Machine-learning estimates, not calculations

* P63/mmc Zr(0001) on Fm-3m RbBr(110): surrogate r2SCAN+rVV10 (remark: this method failed a lab check: work of separation) work per unit area to separate the interface into two free surfaces 0.6 J/m²
* indium monotelluride (111) (Fm-3m)/palladium (110) (Fm-3m) stack: surrogate r2SCAN+rVV10 work per unit area to separate the interface into two free surfaces 2.9 J/m²
* Co2MnSi (211) (Fm-3m)/nickel monosilicide (111) (Pnma) stack: surrogate r2SCAN+rVV10 work per unit area to separate the interface into two free surfaces 3.6 J/m²
* I-4 Cu2ZnSnS4(100) on P4/nmm CaHBr(001): surrogate r2SCAN+rVV10 work per unit area to separate the interface into two free surfaces 0.2 J/m²
* molybdenum ditelluride (001) (P2_1/m)/zinc tungstate (111) (P2/c) stack: surrogate r2SCAN+rVV10 (remark: this method failed a lab check: work of separation) work per unit area to separate the interface into two free surfaces 0.3 J/m²
* KErS2 (10-14) (R-3m)/magnesium germanide (111) (Fm-3m) stack: surrogate r2SCAN+rVV10 work per unit area to separate the interface into two free surfaces 0.8 J/m²
* I-42m Cu2ZnGeSe4(001) on Fm-3m NaCl(100): surrogate r2SCAN+rVV10 work per unit area to separate the interface into two free surfaces 0.4 J/m²
* R-3c InF3(01-12) on P63/mmc BN(0001): surrogate r2SCAN+rVV10 work per unit area to separate the interface into two free surfaces 0.3 J/m²
* tantalum digermanide (10-10) (P6_222)/silver oxide (110) (Pn-3m) stack: surrogate r2SCAN+rVV10 (remark: this method failed a lab check: work of separation) work per unit area to separate the interface into two free surfaces 3.1 J/m²
* yttrium dodecaboride (110) (Fm-3m)/tantalum disilicide (10-10) (P6_422) stack: surrogate r2SCAN+rVV10 work per unit area to separate the interface into two free surfaces 3.6 J/m²
* niobium nitride (10-10) (P-6m2)/Ca4Sb2O (001) (I4/mmm) stack: surrogate r2SCAN+rVV10 (remark: this method failed a lab check: work of separation) work per unit area to separate the interface into two free surfaces 1 J/m²
* F-43m ZnTe(110) on F-43m BeS(110): surrogate r2SCAN+rVV10 work per unit area to separate the interface into two free surfaces 0.2 J/m²
* Pm-3m ScPt3(111) on P63/mmc WSe2(0001): surrogate r2SCAN+rVV10 (remark: this method failed a lab check: work of separation) work per unit area to separate the interface into two free surfaces 1.2 J/m²
* tantalum nitride (10-10) (P-62m)/potassium iodide (110) (Fm-3m) stack: surrogate r2SCAN+rVV10 (remark: this method failed a lab check: work of separation) work per unit area to separate the interface into two free surfaces 0.9 J/m²
* P63/mmc PtSb(10-10) on I4/mcm Cr5B3(101): surrogate r2SCAN+rVV10 work per unit area to separate the interface into two free surfaces 2.9 J/m²
* LaCd (111) (Pm-3m)/PaIr3 (111) (Pm-3m) stack: surrogate r2SCAN+rVV10 work per unit area to separate the interface into two free surfaces 3.5 J/m²